Task: estimate the ML-r2SCAN+rVV10 result for MgAl₂O₄(111) (Fd-3m) with an Ag(111) (Fm-3m) overlayer (remark: this method failed a lab check).
Answer: interface separation energy 1.6 J/m2

Q: What does ML-r2SCAN+rVV10 give for MgB₂(10-11) (P6/mmm) with a ZrMo₂(111) (Fd-3m) overlayer, lattice match 4 (remark: this method failed a lab check)?
A: The interface separation energy is 4.0 J/m2.

Q: What does ML-r2SCAN+rVV10 give for NbBO₄(110) (I4₁/amd) with a CoGa(110) (Pm-3m) overlayer (remark: this method failed a lab check)?
A: The interface separation energy is 1.1 J/m2.

Q: What does ML-r2SCAN+rVV10 give for P-6m2 NbN(10-10) on Pm-3m TbMg(100), fit 2 (remark: this method failed a lab check)?
A: The interface separation energy is 3.0 J/m2.

Task: estimate the ML-r2SCAN+rVV10 result for I41/amd Sn(110) on Im-3m Ti(110) (remark: this method failed a lab check).
Answer: interface separation energy 3.0 J/m2

Task: estimate the ML-r2SCAN+rVV10 result for P42/mnm TaO2(100) on P-6m2 TaN(10-10) (remark: this method failed a lab check).
Answer: interface separation energy 2.5 J/m2

Task: estimate the ML-r2SCAN+rVV10 result for CaMoO₄(001) (I4₁/a) with a Ga₂O₃(100) (C2/m) overlayer (remark: this method failed a lab check).
Answer: interface separation energy 0.9 J/m2

Task: estimate the ML-r2SCAN+rVV10 result for CuGaS₂(110) (I-42d) with a Si₃Ge(112) (P-4m2) [diamond structure (110)] overlayer, lattice match 2 (remark: this method failed a lab check).
Answer: interface separation energy 2.1 J/m2

Task: estimate the ML-r2SCAN+rVV10 result for Mo₃Al₂C(100) (P4₁32) with a TiSi(210) (Pnma) overlayer (remark: this method failed a lab check).
Answer: interface separation energy 3.4 J/m2

Task: estimate the ML-r2SCAN+rVV10 result for F-43m ScPdSb(110) on R-3m RbErS2(10-11) (remark: this method failed a lab check).
Answer: interface separation energy 0.7 J/m2

Task: estimate the ML-r2SCAN+rVV10 result for Cd₂GeAs₄(100) (Pnma) with a Pd₃Pb(100) (Pm-3m) overlayer (remark: this method failed a lab check).
Answer: interface separation energy 2.4 J/m2

Task: estimate the ML-r2SCAN+rVV10 result for AlNbO₄(20-1) (C2/m) with an Ag(111) (Fm-3m) overlayer, lattice match 3 (remark: this method failed a lab check).
Answer: interface separation energy 0.6 J/m2

Task: estimate the ML-r2SCAN+rVV10 result for Ca₂SnO₄(101) (Pbam) with a Ta₂GaC(0001) (P6₃/mmc) overlayer (remark: this method failed a lab check).
Answer: interface separation energy 2.4 J/m2

Task: estimate the ML-r2SCAN+rVV10 result for Fm-3m KCl(110) on Pnma Sr2Ge(100) (remark: this method failed a lab check).
Answer: interface separation energy 0.5 J/m2

Task: estimate the ML-r2SCAN+rVV10 result for Ag₂BaGeS₄(001) (I-42m) with a LiNbO₂(0001) (P6₃/mmc) overlayer (remark: this method failed a lab check).
Answer: interface separation energy 0.7 J/m2

Task: estimate the ML-r2SCAN+rVV10 result for Ga₂O₃(100) (C2/m) with a La(110) (Fm-3m) overlayer, lattice match 2 (remark: this method failed a lab check).
Answer: interface separation energy 1.8 J/m2

Q: What does ML-r2SCAN+rVV10 give for InN(0001)A (P6₃mc) with a Zn₂SiO₄(11-20) (R-3) overlayer (remark: this method failed a lab check)?
A: The interface separation energy is 2.0 J/m2.

Q: What does ML-r2SCAN+rVV10 give for CoGe(001) (C2/m) with a LaCu₂(10-10) (P6/mmm) overlayer (remark: this method failed a lab check)?
A: The interface separation energy is 3.6 J/m2.

Task: estimate the ML-r2SCAN+rVV10 result for InS(100) (Pnnm) with a La₂Hf₂O₇(110) (Fd-3m) overlayer (remark: this method failed a lab check).
Answer: interface separation energy 0.4 J/m2

Q: What does ML-r2SCAN+rVV10 give for AgAlS₂(110) (I-42d) with a KN₃(100) (I4/mcm) overlayer (remark: this method failed a lab check)?
A: The interface separation energy is 0.6 J/m2.

Task: estimate the ML-r2SCAN+rVV10 result for Ca₂SiO₄(110) (Pnma) with a PdS(110) (P4₂/m) overlayer (remark: this method failed a lab check).
Answer: interface separation energy 0.8 J/m2

Q: What does ML-r2SCAN+rVV10 give for Pbam Ti9Se2(010) on Pnma BaSi2O5(100), fit 2 (remark: this method failed a lab check)?
A: The interface separation energy is 0.5 J/m2.

Task: estimate the ML-r2SCAN+rVV10 result for TiGa₃(001) (I4/mmm) with a Bi₂O₂Te(101) (I4/mmm) overlayer, lattice match 3 (remark: this method failed a lab check).
Answer: interface separation energy 1.4 J/m2

Task: estimate the ML-r2SCAN+rVV10 result for Ba₃P₁₄(10-1) (P2₁/c) with an AgInO₂(01-12) (R-3m) overlayer (remark: this method failed a lab check).
Answer: interface separation energy 0.6 J/m2